Estimates, from a fitted model

For each compound: ML-estimated elastic constant C12 [GPa]; ML-estimated formation energy [eV/atom]
Al3In3P2As4: 49, -0.48
TmRu₄Ge₁₂ (thulium ruthenium germanide): 80, -0.31
SrLa2CuO5: 80, -3.0
Ta₀.₄Fe₂.₆ intermetallic: 110, -0.05
Si₂Pt: 140, -0.44
Ni0.86Mo0.14: 170, -0.05
HoCo2F2C: 100, -1.8
Ia3̄d Mg₃Ga₂Ge₃O₁₂: 110, -2.4
K₂BaF₄ (potassium barium fluoride): 21, -3.5
LaRu₂B₂C: 160, -0.49
Ni₀.₂₅Pd₀.₇₅ intermetallic: 150, -0.04
Ni₀.₉₃Fe₀.₀₇O (nickel iron oxide): 130, -1.3
Rb₂TcBr₆ (rubidium technetium bromide): 12, -1.3
Ni0.1Re0.9: 260, -0.08
Nd₂Na₈Ti₂Fe₄O₁₇: 76, -2.4
Cr₀.₇₁W₀.₂₉ intermetallic: 130, 0.05